Surrogate-model predictions

Within surrogate r2SCAN+rVV10, a cubic LuIr2 (111)/cubic Si (111) stack (remark: this method failed a lab check: work of separation) is found to have an ideal work of separation (W_sep) of 3.7 J/m^2.

Within surrogate r2SCAN+rVV10, Sr(111) on Ta-ended TaN(0001) (ε-TaN structure) (remark: this method has passed no lab check, and failed one on pairs that react) is found to have a separation work of 2.7 J/m^2.

Within surrogate r2SCAN+rVV10, Ibam Ti6Ge5(110) on Fd-3m Si(110) (remark: this method failed a lab check: work of separation) is found to have an ideal work of separation (W_sep) of 3.14 J/m^2.

P6/mmm LaCu2(0001) on Pnnm NiSb2(010) was studied in surrogate r2SCAN+rVV10, where its ideal work of separation (W_sep) equals 2.11 J/m^2.

Within surrogate r2SCAN+rVV10, a cubic LiGa (100)/orthorhombic ZrGe2 (010) stack is found to have an ideal work of separation (W_sep) of 1.99 J/m^2.

I4/mmm MoSi2(101) on Pm-3m CsPbBr3(100) was studied in surrogate r2SCAN+rVV10 (remark: this method failed a lab check: work of separation), where its ideal work of separation (W_sep) equals 0.72 J/m^2.

Within surrogate r2SCAN+rVV10, a cubic Ta (110)/trigonal SrMg2Sb2 (0001) stack (remark: this method failed a lab check: work of separation) is found to have an ideal work of separation (W_sep) of 1.66 J/m^2.

Within surrogate r2SCAN+rVV10, a cubic Na (110)/hexagonal Pt2Si3 (0001) stack is found to have an ideal work of separation (W_sep) of 1.64 J/m^2.

Pm-3m NiAl(111) on P6/mmm VB2(10-12) was studied in surrogate r2SCAN+rVV10, where its ideal work of separation (W_sep) equals 3.97 J/m^2.

a cubic YZn (110)/orthorhombic HfSi (210) stack was studied in surrogate r2SCAN+rVV10, where its ideal work of separation (W_sep) equals 2.51 J/m^2.

a monoclinic Ni3Sn4 (100)/cubic VRh3 (100) stack was studied in surrogate r2SCAN+rVV10, where its ideal work of separation (W_sep) equals 3.62 J/m^2.

a cubic DyNiSb (100)/tetragonal ZnSb2O6 (100) stack was studied in surrogate r2SCAN+rVV10, where its ideal work of separation (W_sep) equals 2.53 J/m^2.

P21212 Pd7Se4(010) on P42/n Nb3Si(110) was studied in surrogate r2SCAN+rVV10, where its ideal work of separation (W_sep) equals 3.97 J/m^2.

P63/mmc NbSe2(0001) on P-3m1 TiTe2(0001) was studied in surrogate r2SCAN+rVV10, where its ideal work of separation (W_sep) equals 0.34 J/m^2.

Fm-3m Pb(110) on P3121 GeO2(10-10) was studied in surrogate r2SCAN+rVV10 (remark: this method failed a lab check: work of separation), where its ideal work of separation (W_sep) equals 1.6 J/m^2.

Within surrogate r2SCAN+rVV10, a tetragonal AlInAs2 (100) [zincblende (110)]/monoclinic LiTa3O8 (110) stack is found to have an ideal work of separation (W_sep) of 0.7 J/m^2.